Please note that all values here are machine-learned estimates of the indicated method's results, not actual calculations or measurements. Some random noise has been added.

We consider a complex of a Mn-on-Ge substitution and an Y-on-Ge substitution (Mn_Ge–Y_Ge) in rutile GeO2, for which the ML-HSE06 association energy (neutral defects, energy released on pairing) is about 1.35 eV.
Property: binding energy E_b (positive = bound) for neutral pair from neutral constituents; system: Sb on O's site next to interstitial Au in wurtzite BeO (P63mc); ML-HSE06 value: -0.2 eV.
For 1L-WSe₂ containing Ru at a site normally held by W and Ti substituting for W as nearest neighbours, we find the ML-HSE06 neutral-pair binding energy (positive when the pair is more stable than its separate neutral parts) to be 0.98 eV.
For the binding energy of the complex for neutral pair from neutral constituents (positive if bound) for the Sb-Co pair (Sb_{Se}–Co_{i}) in 2H-tungsten diselenide (P6_3/mmc), the ML-HSE06 value is 1.38 eV.
Estimated binding energy E$_b$ for neutral pair from neutral constituents (energy released on pairing) for Ag on Mo's site next to Ti on Mo's site in 2H-MoS2 (P63/mmc) (ML-HSE06): 0.7 eV.
